Estimates for ideal, clean interfaces

Nb3B2 (110) (P4/mbm) on Hf3Al3C5 (0001) (P63/mmc) by ML-predicted r2SCAN+rVV10 → work of separation W_sep 3.62 J/m2